Estimated by a model fitted to DFT

diamond-cubic Ge [Fd-3m], Te on Ge's site next to interstitial Cu
functional: estimated HSE06
complex binding energy for Te_Ge⁺² + Cu_i⁺¹ → (Te_Ge-Cu_i)⁺³ (positive = bound): -0.57 eV

gallium(III) antimonide-I, Fe_Ga–Be_Ga center
functional: estimated HSE06
complex binding energy for neutral pair from neutral constituents (positive = bound): -0.09 eV

sapphire (aluminum(III) oxide), Sn_Al–In_Al center
functional: ML-estimated HSE06
complex binding energy for EF = Ev + Eg/2 (positive = bound): 0.03 eV

monoclinic zirconium(IV) oxide [P21/c], V_Zr–Ga_Zr center
functional: estimated HSE06
complex binding energy for neutral pair from neutral constituents (positive = bound): 1.01 eV

cubic gallium monoarsenide, Ca_Ga–As_Ga center
functional: ML-predicted HSE06
complex binding energy for As_Ga⁰ + Ca_Ga⁻¹ → (As_Ga-Ca_Ga)⁻¹ (positive = bound): 0.17 eV

β-gallium sesquioxide, Fe_i–Mo_Ga center
functional: ML-predicted HSE06
complex binding energy for neutral pair from neutral constituents (positive = bound): 0.22 eV

4H-carborundum, V_Si–Pd_C center
functional: ML-estimated HSE06
complex binding energy for Pd_C⁰ + V_Si⁰ → (Pd_C-V_Si)⁰ (positive = bound): 5.64 eV

ferroelectric orthorhombic hafnium(IV) oxide, Re_Hf–F_O center
functional: ML-HSE06
complex binding energy for F_O⁺¹ + Re_Hf⁻⁴ → (F_O-Re_Hf)⁻³ (positive = bound): 1.13 eV

HfZrO4 [Pc], S on O's site next to W on Zr's site, an ordered alloy
functional: estimated HSE06
complex binding energy for S_O⁺² + W_Zr⁺² → (S_O-W_Zr)⁺⁴ (positive = bound): -0.1 eV

wurtzite gallium mononitride [P63mc], Be_i–Cl_N center
functional: ML-predicted HSE06
complex binding energy for Cl_N⁰ + Be_i⁺² → (Cl_N-Be_i)⁺² (positive = bound): 0.31 eV

MgO (magnesium monoxide) [Fm-3m], Cu_i–S_O center
functional: surrogate HSE06
complex binding energy for S_O⁰ + Cu_i⁺¹ → (S_O-Cu_i)⁺¹ (positive = bound): 0.5 eV

wurtzite AlN [P63mc], Ca on Al's site next to Sn on Al's site
functional: surrogate HSE06
complex binding energy for neutral pair from neutral constituents (positive = bound): 4.2 eV

low quartz (silicon(IV) oxide), Nb_Si–Hf_Si center
functional: ML-estimated HSE06
complex binding energy for Hf_Si⁰ + Nb_Si⁻¹ → (Hf_Si-Nb_Si)⁻¹ (positive = bound): 0.64 eV

quartz-type germanium(IV) oxide, N_i–Sc_Ge center
functional: estimated HSE06
complex binding energy for Sc_Ge⁰ + N_i⁺² → (Sc_Ge-N_i)⁺² (positive = bound): 1.55 eV

beta-Si3N4 [P63/m], interstitial Be next to interstitial Be
functional: ML-estimated HSE06
complex binding energy for Be_i⁺² + Be_i⁺² → (Be_i-Be_i)⁺⁴ (positive = bound): -2.05 eV

hexagonal lanthanum sesquioxide, Ni_i–C_La center
functional: ML-estimated HSE06
complex binding energy for C_La⁺¹ + Ni_i⁰ → (C_La-Ni_i)⁺¹ (positive = bound): 1.53 eV

Si2N2O [Cmc21], F on O's site next to interstitial vanadium (V, which isn't a vacancy)
functional: estimated HSE06
complex binding energy for EF = Ev + Eg/2 (positive = bound): 0.8 eV

c-elemental silicon, Si_i–Na_i center
functional: ML-estimated HSE06
complex binding energy for Na_i⁺¹ + Si_i⁰ → (Na_i-Si_i)⁺¹ (positive = bound): 0.56 eV

rhombohedral lanthanum aluminium oxide, V_La–Li_La center
functional: ML-predicted HSE06
complex binding energy for Li_La⁰ + V_La⁻¹ → (Li_La-V_La)⁻¹ (positive = bound): 1.4 eV

B4 zinc monoxide, C_O–Ag_Zn center
functional: ML-estimated HSE06
complex binding energy for Ag_Zn⁻¹ + C_O⁰ → (Ag_Zn-C_O)⁻¹ (positive = bound): 0.36 eV

bixbyite diindium trioxide, F_i–Ca_In center
functional: ML-estimated HSE06
complex binding energy for Fermi level at the host's own trapped hole's level (positive = bound): 0.47 eV

antiferrodistortive strontium titanium trioxide, Y_Ti–B_Ti center
functional: surrogate HSE06
complex binding energy for B_Ti⁰ + Y_Ti⁻¹ → (B_Ti-Y_Ti)⁻¹ (positive = bound): 0.24 eV

ZrSiO4 (zirconium(IV) silicate) [I41/amd], Y_Si–Ti_Si center
functional: surrogate HSE06
complex binding energy for Ti_Si⁰ + Y_Si⁻¹ → (Ti_Si-Y_Si)⁻¹ (positive = bound): 0.12 eV

zinc-blende InP [F-43m], Ga on In's site next to Lu on In's site
functional: ML-HSE06
complex binding energy for neutral pair from neutral constituents (positive = bound): 0.01 eV

CuAu-I ordered InGaAs2 [P-4m2], Cu on Ga's site next to Li on In's site, an ordered alloy
functional: surrogate HSE06
complex binding energy for Cu_Ga⁻¹ + Li_In⁻¹ → (Cu_Ga-Li_In)⁻² (positive = bound): 0.13 eV

anatase (titanium(IV) oxide), N_i–Ge_Ti center
functional: estimated HSE06
complex binding energy for neutral pair from neutral constituents (positive = bound): 0.14 eV